InxGa1−xAs (x = 0.75)/Al0.3125Ga0.6875As0.9375Sb0.0625 heterojunction on In0.875Al0.125As(001); ML-HSE06+SOC (remark: this method failed a lab check); valence band offset (first layer relative to the second layer): -0.15 eV
In0.125Al0.375Ga0.5As/Al0.125Ga0.875As0.6875Sb0.3125 heterojunction on GaP(001); ML-HSE06+SOC (remark: this method failed a lab check); valence band offset (first layer relative to the second layer): -0.60 eV
Si0.0625Ge0.875Sn0.0625/Si1−xGex (x = 0.25) heterojunction on Si(001); ML-HSE06+SOC (remark: this method failed a lab check); valence band offset (first layer relative to the second layer): 0.87 eV
Al0.5Ga0.5As0.875P0.125/AlxGa1−xAs (x = 0.5625) heterojunction on InP(110); ML-HSE06+SOC (remark: this method failed a lab check); valence band offset (first layer relative to the second layer): 0.01 eV
Si1−xGex (x = 0.25)/Si1−xGex (x = 0.3125) heterojunction on Si0.95Ge0.05(001); ML-HSE06+SOC (remark: this method failed a lab check); valence band offset (first layer relative to the second layer): -0.07 eV
GaAs/AlP1−xSbx (x = 0.1875) heterojunction on AlAs(001); ML-HSE06+SOC (remark: this method failed a lab check); valence band offset (first layer relative to the second layer): 0.45 eV
Si0.53125Ge0.4375Sn0.03125/Si1−xSnx (x = 0.03125) heterojunction on Si(001); ML-HSE06+SOC (remark: this method failed a lab check); valence band offset (first layer relative to the second layer): 0.44 eV
AlxGa1−xP (x = 0.125)/GaP heterojunction on Al0.5Ga0.5P(001); ML-HSE06+SOC (remark: this method failed a lab check); valence band offset (first layer relative to the second layer): -0.08 eV
In0.125Ga0.875Sb/GaAs0.4375Sb0.5625 on GaSb(001); ML-HSE06+SOC (remark: this method failed a lab check); valence band offset (first layer relative to the second layer): 0.11 eV
Zn0.625Cd0.375Se/In0.8125Ga0.1875As0.375P0.625 on InP(001); ML-HSE06+SOC (remark: this method failed a lab check); valence band offset (first layer relative to the second layer): -0.55 eV
InxGa1−xAs (x = 0.875)/InxAl1−xAs (x = 0.25) heterojunction on InAs(110); ML-HSE06+SOC (remark: this method failed a lab check); valence band offset (first layer relative to the second layer): 0.16 eV
AlxGa1−xAs (x = 0.8125)/InxAl1−xAs (x = 0.25) heterojunction on GaAs(110); ML-HSE06+SOC (remark: this method failed a lab check); valence band offset (first layer relative to the second layer): -0.17 eV
MgS1−xSex (x = 0.5)/CdS1−xSex (x = 0.375) heterojunction on GaAs(110); ML-HSE06+SOC (remark: this method failed a lab check); valence band offset (first layer relative to the second layer): -0.86 eV
InxGa1−xSb (x = 0.125)/InAs1−xPx (x = 0.8125) heterojunction on In0.25Ga0.75As(001); ML-HSE06+SOC (remark: this method failed a lab check); valence band offset (first layer relative to the second layer): 1.28 eV
GaSb/HgxZn1−xSe (x = 0.3125) heterojunction on InP(001); ML-HSE06+SOC (remark: this method failed a lab check); valence band offset (first layer relative to the second layer): 1.35 eV
InxGa1−xSb (x = 0.0625)/InAs1−xPx (x = 0.375) heterojunction on InP(001); ML-HSE06+SOC (remark: this method failed a lab check); valence band offset (first layer relative to the second layer): 0.93 eV
AlxGa1−xAs (x = 0.625)/ZnxCd1−xSe (x = 0.9375) heterojunction on AlAs0.4375P0.5625(001); ML-HSE06+SOC (remark: this method failed a lab check); valence band offset (first layer relative to the second layer): 0.63 eV
AlAs1−xSbx (x = 0.5625)/GaAs heterojunction on AlAs0.1875P0.8125(001); ML-HSE06+SOC (remark: this method failed a lab check); valence band offset (first layer relative to the second layer): 0.32 eV
GaAs1−xPx (x = 0.75)/AlAs1−xSbx (x = 0.125) heterojunction on GaP(001); ML-HSE06+SOC (remark: this method failed a lab check); valence band offset (first layer relative to the second layer): -0.22 eV
In0.5Al0.5As/Si0.59375Ge0.40625 on GaAs(110); ML-HSE06+SOC (remark: this method failed a lab check); valence band offset (first layer relative to the second layer): -0.22 eV
AlAs/ZnS0.125Se0.5Te0.375 heterojunction on GaAs(001); ML-HSE06+SOC (remark: this method failed a lab check); valence band offset (first layer relative to the second layer): -0.16 eV
MgSe/Al0.5625Ga0.4375As0.375Sb0.625 heterojunction on InAs0.625P0.375(001); ML-HSE06+SOC (remark: this method failed a lab check); valence band offset (first layer relative to the second layer): -2.09 eV
AlAs/Si0.78125Ge0.09375Sn0.125 heterojunction on In0.5625Al0.4375P(001); ML-HSE06+SOC (remark: this method failed a lab check); valence band offset (first layer relative to the second layer): -0.72 eV
In0.8125Al0.1875As/In0.6875Ga0.3125As0.5P0.5 on InAs0.625P0.375(001); ML-HSE06+SOC (remark: this method failed a lab check); valence band offset (first layer relative to the second layer): -0.03 eV